Predictions of a model fitted to DFT (not first-principles results)

ML-r2SCAN predicts that O10ScTaTi2Zn2 (Pmmn) has a CBM effective mass of 1.56 m_0.